Machine-learning estimates, not calculations

* thallium(0001) coating on sodium oxide (110) (antifluorite structure): ML-predicted r2SCAN+rVV10 (remark: this method failed a lab check: a work of adhesion's change between two substrates) work of separation 0.81 J/m²
* triiron aluminide (100)/NbIr3(110) interface: ML-predicted r2SCAN+rVV10 work of separation 5.67 J/m²
* MnPd(110)/copper germanium selenide (010) interface: ML-predicted r2SCAN+rVV10 (remark: this method failed a lab check: work of separation) work of separation 1.81 J/m²
* Hf3AlN(001)/Ga2AsP(100) [zincblende (110)] interface: ML-predicted r2SCAN+rVV10 (remark: this method failed a lab check: work of separation) work of separation 2.05 J/m²
* molybdenum disilicide (001)/indium germanate (010) interface: ML-predicted r2SCAN+rVV10 (remark: this method failed a lab check: work of separation) work of separation 2.43 J/m²
* P4/mmm TiAlN2(001) [rock salt (100)] on C2/m Ga2O3(100): ML-predicted r2SCAN+rVV10 (remark: this method failed a lab check: work of separation) work of separation 3.36 J/m²
* cadmium(0001) coating on scandium oxide (110) (bixbyite structure): ML-predicted r2SCAN+rVV10 (remark: this method failed a lab check: a work of adhesion's change between two substrates) work of separation 0.67 J/m²
* orthorhombic strontium zirconate (010)/zinc gallate (100) interface: ML-predicted r2SCAN+rVV10 work of separation 2.02 J/m²
* niobium gallium carbide (0001)/strontium(0001) interface: ML-predicted r2SCAN+rVV10 work of separation 2.06 J/m²
* LaPt2(111)/ErMg(111) interface: ML-predicted r2SCAN+rVV10 work of separation 3.13 J/m²
* titanium aluminide (101) coating on strontium stannate (001) (orthorhombic perovskite structure): ML-predicted r2SCAN+rVV10 (remark: this method failed a lab check: a work of adhesion's change between two substrates) work of separation 3.38 J/m²
* I-42d CaGeN2(001) on Amm2 KNbO3(100): ML-predicted r2SCAN+rVV10 work of separation 1.09 J/m²